compound & symmetry & functional & remark & result \\
\hline
In$_{16}$Hf$_7$Te$_{73}$Se$_4$ glass (at.%) & - & ML-r2SCAN+rVV10 & a learned potential made the glass & volumetric mass density 5.95 g/cm3 \\
GdScO$_3$ & Imma & ML-DFT-HSE06 & - & predicted band gap 5.57 eV \\